crystal, symmetry, case, theory, remark, result
(001)-oriented tetragonal dimagnesium silicate surface, I4/mmm, from the bulk band edges, ML-r2SCAN meta-GGA, -, ionisation energy 5.56 eV
(001)-oriented orthorhombic NiCu₃ surface, Pmmn, -, ML-r2SCAN meta-GGA, -, work function 4.74 eV
P-3m1 Ti2O(01-11) on C2/m As2Te3(100), -, -, ML-r2SCAN+rVV10, this method failed a lab check, W_sep 2.06 J/m²
amorphous SiO2/HfO2 with an oxide layer of 75% Na and 25% Mg, -, -, ML-r2SCAN meta-GGA, a learned potential made the glass; this method failed a lab check; the HfO2 is largely crystalline, threshold voltage shift ΔV_th -1.325 V
monoclinic CsRb₃Ti₂P₄Se₁₂, P2₁/c, -, ML-r2SCAN+rVV10 and PBEsol+U, -, static k value 9.8
In₂₂.₂Ba₁₉.₆Zn₂.₇O₅₅.₆ glass, -, -, ML-r2SCAN+rVV10, a learned potential made the glass, E-modulus 58 GPa
MgB₇ (011) (Imma)/Ga₂O₃ (100) (C2/m) junction, -, -, ML-r2SCAN+rVV10, this method failed a lab check, W_sep 1.28 J/m²
(021̄)-oriented triclinic C₁₀H₁₀CaO₈S₂ surface, P1̄, -, ML-r2SCAN+rVV10, -, ionisation energy 6.13 eV
Rh impurity in Al at T = 450 K, -, -, ML-r2SCAN meta-GGA, -, grain boundary segregation free energy -0.52 eV
Al₁₉.₉Nb₉.₄Lu₆.₉O₆₃.₈ glass, -, -, ML-r2SCAN+rVV10, a learned potential made the glass, material density 4.97 g cm⁻³
Ti₂Cu₃/β-Ga₂O₃ (2̄01) interface, -, -, ML-r2SCAN with HSE06 band edges, this method failed a lab check, electron Schottky barrier -0.20 eV
tetragonal Ba₁₂Mg₂Al₃In₄Sn₃, P4mm, -, ML-r2SCAN meta-GGA, -, incompressibility 24.4 GPa
hexagonal Co₅Pt, P6̄2m, -, ML-r2SCAN meta-GGA, -, E_f -0.03 eV/atom
tetragonal Pb₂HfTiO₆, P4mm, "neutral point defect V(Hf), Hf-rich chemical potentials", ML-r2SCAN meta-GGA, -, defect formation energy 13.95 eV
monolayer GeS on ZrTe2, -, -, ML-r2SCAN+rVV10 with HSE06 band edges, this method failed a lab check, electron Schottky barrier 1.81 eV
(110)-oriented tetragonal Fe₃Co₄Ge surface, P4/mmm, -, ML-r2SCAN meta-GGA, -, H adsorption energy (r2SCAN) -0.73 eV
BaAg2In10, Fmmm, -, "ML-r2SCAN, quasi-harmonic to first order", -, r²SCAN orientation-averaged coefficient of linear thermal expansion at 300 K 22.9 ppm/°C
triclinic CsSe₃Te₃, P1̄, -, ML-r2SCAN+rVV10, -, incompressibility 15.1 GPa
Hf₃Sn on an a-Al₂O₃ substrate, -, -, ML-r2SCAN meta-GGA, a learned potential made the glass; this method failed a lab check, gate electrode EWF 3.79 eV
hexagonal RbLi₂(BH₄)₃, P6₂22, -, ML-HSE06 hybrid DFT, -, clamped-ion dielectric permittivity ε(∞) 2.34
Ni(001) on WC-ended W2C(110) (ζ-Fe2N structure), -, -, ML-r2SCAN+rVV10, this method failed a lab check, W_sep 4.61 J/m²
GaAs0.9375Sb0.0625/Hg0.3125Zn0.5625Mg0.125S0.3125Se0.6875 on Zn0.875Cd0.125Se(001), -, -, ML-HSE06 + SOC, this method failed a lab check, valence band offset of GaAs₀.₉₃₇₅Sb₀.₀₆₂₅ with respect to Hg₀.₃₁₂₅Zn₀.₅₆₂₅Mg₀.₁₂₅S₀.₃₁₂₅Se₀.₆₈₇₅ 0.87 eV
Pb(001) on SiO2(101) (α-cristobalite structure), -, -, ML-r2SCAN+rVV10, this method failed a lab check, W_sep 0.19 J/m²
Ta₂₂.₈La₈O₆₉.₁ glass, -, -, ML-r2SCAN+rVV10, a learned potential made the glass, energy of formation -3.25 eV/atom
(101)-oriented tetragonal TiP₂O₆ surface, P4₂/m, -, ML-r2SCAN meta-GGA, -, surface energy γ 0.66 J/m²
Ca9Y4Ga2P12, I41/acd, -, ML-r2SCAN+rVV10, -, effective hole mass 0.66 m0
Rh(001) on N-ended TaN(0001) (tungsten carbide structure), -, -, ML-r2SCAN+rVV10, this method failed a lab check, W_sep 4.02 J/m²
(201̄)-oriented monoclinic Nb₅VRu₄ surface, C2/m, -, ML-r2SCAN meta-GGA, -, work function 3.92 eV
YRh₅/AlSb (001) interface, -, -, ML-r2SCAN with HSE06 band edges, this method failed a lab check, electron Schottky barrier 0.90 eV
NbV2B6, P6/mmm, -, ML-r2SCAN meta-GGA, -, intrinsic resistivity at 300 K 11.9 μΩ-cm
ZnI2, P42/mnm, -, an ML model of an optimally tuned hybrid with spin-orbit coupling, -, estimated band-gap energy 3.86 eV
(130)-oriented orthorhombic CuSiO surface, Cmcm, -, ML-r2SCAN meta-GGA, -, surface energy γ 0.49 J/m²